Estimates from a network trained on simulations for possibly hypothetical materials:

ML-r2SCAN run on ZrAg6SnAu10 (I4/mmm, tetragonal) finished: B0 = 127 GPa
ML-r2SCAN+U run on Sr2CoB6O12 (R-3, rhombohedral) finished: B0 = 80 GPa